Estimated by a model fitted to DFT

Calculations on Zn on Ga's site next to interstitial vanadium (V, which isn't a vacancy) in wurtzite GaN (P63mc) with ML-HSE (remark: shallow levels aren't counted) yield a (2+/1+) thermodynamic transition level above the valence band edge of 1.89 eV.
Calculations on the Sr-Mg pair (Sr(W)–Mg(W)) in 2H-WSe2 (P63/mmc) with surrogate HSE yield a pairing energy (energy released on pairing) for Fermi energy at mid-gap of 1.2 eV.
Calculations on the H-Si pair (H(i)–Si(Zr)) in monoclinic ZrO2 (P21/c) with ML-estimated HSE (remark: shallow levels aren't counted) yield a (1+/1-) thermodynamic transition level above the valence band edge of 3.61 eV.
Calculations on the O-In pair (O(C)–In(Si)) in 4H-SiC (P63mc) with surrogate HSE yield a pairing energy (energy released on pairing) for In(Si)¹⁻ + O(C)¹⁺ ⇌ (In(Si)–O(C))⁰ of 1.59 eV.
With estimated HSE, we obtain for the Zn-Ti pair (Zn(Sn)–Ti(Sn)) in tetragonal rutile SnO2 a pairing energy (energy released on pairing) for Ti(Sn)⁰ + Zn(Sn)¹⁺ ⇌ (Ti(Sn)–Zn(Sn))¹⁺ of 0.7 eV.
With ML-HSE, we obtain for the Te-S pair (Te(O)–S(O)) in alpha-quartz SiO2 (remark: shallow levels aren't counted) a (1+/0) thermodynamic transition level above the valence band edge of 2.4 eV.
With ML-predicted HSE, we obtain for the Na-F pair (Na(i)–F(N)) in h-BN (P63/mmc) a pairing energy (energy released on pairing) for F(N)²⁺ + Na(i)¹⁺ ⇌ (F(N)–Na(i))³⁺ of -2.07 eV.
With surrogate HSE, we obtain for the Sn-Se pair (Sn(W)–Se(S)) in 2H-WS2 (P63/mmc) a pairing energy (energy released on pairing) for Se(S)⁰ + Sn(W)⁰ ⇌ (Se(S)–Sn(W))⁰ of -0.13 eV.
Calculations on V(Sc)-mediated Cd(Sc) diffusion in bixbyite Sc2O3 (charge state -4) with estimated r²SCAN yield a migration barrier of 2.39 eV.
With estimated HSE, we obtain for As on Ga's site next to interstitial Li in zinc-blende GaAs (F-43m) (remark: shallow levels aren't counted) a (1+/1-) thermodynamic transition level above the valence band edge of 1.32 eV.
Calculations on the Ta-In pair (Ta(In)–In(O)) in InGaZnO4 (P2/m) (ordered alloy phase) with estimated HSE yield a pairing energy (energy released on pairing) for Fermi energy at the conduction band edge of 1.38 eV.
With surrogate r²SCAN, we obtain for Si migration by the interstitial mechanism in HfZrO4 (Pc) (ordered ferroelectric, charge 0) a migration barrier of 1.26 eV.
With estimated HSE, we obtain for the complex formed by interstitial vanadium and a substitutional Cl atom in Ge a pairing energy (energy released on pairing) for Cl(Ge)¹⁺ + vanadium(i)¹⁺ ⇌ (Cl(Ge)–vanadium(i))²⁺ of 1.2 eV.
With surrogate HSE, we obtain for C on Al's site next to Mg on Al's site in wurtzite AlN (P63mc) (remark: shallow levels aren't counted) a (3-/4-) thermodynamic transition level above the valence band edge of 5.52 eV.
Calculations on Au interstitial migration in hexagonal La2O3 (charge state +3) with surrogate r²SCAN yield a migration barrier of 1.09 eV.
With surrogate HSE, we obtain for the Mo-Cd pair (Mo(Si)–Cd(Hf)) in zircon-type HfSiO4 a pairing energy (energy released on pairing) for Cd(Hf)²⁻ + Mo(Si)¹⁺ ⇌ (Cd(Hf)–Mo(Si))¹⁻ of 1.05 eV.
With estimated HSE, we obtain for the H-Zr pair (H(i)–Zr(Hf)) in monoclinic HfO2 a pairing energy (energy released on pairing) for neutral pair from neutral constituents of 0.21 eV.
Calculations on Cd on Y's site next to Ta on Y's site in cubic Y2O3 (Ia-3) with surrogate HSE yield a pairing energy (energy released on pairing) for Cd(Y)⁰ + Ta(Y)²⁺ ⇌ (Cd(Y)–Ta(Y))²⁺ of 0.42 eV.
Calculations on the Se-Ag pair (Se(Si)–Ag(Si)) in Si with ML-estimated HSE yield a pairing energy (energy released on pairing) for Ag(Si)¹⁻ + Se(Si)⁰ ⇌ (Ag(Si)–Se(Si))¹⁻ of 2.07 eV.
Calculations on the Sc-S pair (Sc(Zn)–S(Te)) in ZnTe with ML-HSE yield a pairing energy (energy released on pairing) for Fermi energy at the conduction band edge of 0.42 eV.
Calculations on the Si-B pair (Si(Ga)–B(Ga)) in GaP with surrogate HSE yield a pairing energy (energy released on pairing) for B(Ga)⁰ + Si(Ga)¹⁺ ⇌ (B(Ga)–Si(Ga))¹⁺ of -0.04 eV.
Calculations on V(N)-mediated Nb(N) diffusion in TiN with estimated r²SCAN yield a migration barrier of 3.85 eV.
Calculations on the Cr-Be pair (Cr(i)–Be(i)) in c-In2O3 with ML-predicted HSE (remark: shallow levels aren't counted) yield a (4+/3+) thermodynamic transition level below the conduction band edge of 1.05 eV.
With ML-predicted r²SCAN, we obtain for La interstitial migration in zinc-blende BAs (charge state +3) a migration barrier of 2.3 eV.
Calculations on the Ti-Ca pair (Ti(In)–Ca(In)) in InP with ML-predicted HSE yield a pairing energy (energy released on pairing) for neutral pair from neutral constituents of 1.41 eV.
Calculations on the H-Ti pair (H(i)–Ti(C)) in diamond (C) with ML-HSE yield a pairing energy (energy released on pairing) for Ti(C)⁰ + H(i)¹⁺ ⇌ (Ti(C)–H(i))¹⁺ of 1.36 eV.
With surrogate HSE, we obtain for the Li-Al pair (Li(i)–Al(Cu)) in cuprite (Cu2O) a pairing energy (energy released on pairing) for Al(Cu)⁰ + Li(i)¹⁺ ⇌ (Al(Cu)–Li(i))¹⁺ of 0.06 eV.
With surrogate r²SCAN, we obtain for Te interstitial migration in rutile TiO2 (charge state +2) a migration barrier of 1.19 eV.
With ML-HSE, we obtain for the Zn-In pair (Zn(Ga)–In(Ga)) in GaSb a pairing energy (energy released on pairing) for Fermi energy at mid-gap of -0.02 eV.
Calculations on the N-Ca pair (N(i)–Ca(Cd)) in CdTe with ML-estimated HSE yield a pairing energy (energy released on pairing) for Ca(Cd)⁰ + N(i)⁰ ⇌ (Ca(Cd)–N(i))⁰ of 0.33 eV.
With ML-predicted HSE, we obtain for Pt migration by the interstitial mechanism in YOF (R-3m) (rhombohedral, charge 0) a migration barrier of 1.44 eV.
Calculations on V(O)-mediated S(O) diffusion in rutile GeO2 (charge state 0) with ML-predicted HSE yield a migration barrier of 3.85 eV.